Estimates, from a fitted model

# ML-estimated volume per atom [Å³]
Gd$_{5}$Ga$_{12}$Cd$_{5}$Si$_{6}$Fe$_{4}$ (P4/mmm, #123): 18.02
AsBr2F6: 18.65
Cs$_{3}$Au$_{2}$Cl$_{11}$: 31.0
manganese(II) fluorosulfate: 13.79
SrPb$_{3}$F$_{8}$: 16.77
Sr2PO4F: 13.96
MnPRh2: 13.21
CsSeI$_{3}$: 42.6
Pr$_{2}$Mo$_{3}$H$_{2}$Se$_{2}$O$_{17}$ (P2$_{1}$/m, #11): 13.49
Co$_{2}$SO$_{3}$Cl$_{2}$: 16.63
Y$_{2}$Si$_{5}$Pd$_{14}$: 15.26
Zr$_{6}$Ba$_{2}$GaCl$_{17}$: 25.7
YNi$_{3}$B$_{2}$: 11.38
Sr$_{4}$Nd$_{2}$NaB$_{8}$O$_{18}$Br$_{3}$: 13.96
K$_{5}$P$_{3}$H$_{2}$O$_{11}$: 14.43
Sr$_{3}$Zn$_{3}$W$_{2}$O$_{12}$: 12.81
Co$_{2}$H$_{4}$O$_{2}$F$_{5}$: 10.02
CeB$_{2}$Ir$_{2}$N: 12.66
V$_{4}$Fe$_{3}$H$_{12}$N$_{2}$O$_{16}$: 9.92
MgNa: 30.0
BaTe$_{3}$Se$_{7}$: 29.6
TbAg7PF4: 16.01
DyAsSe: 21.9
Sr$_{2}$CuI$_{6}$: 38.8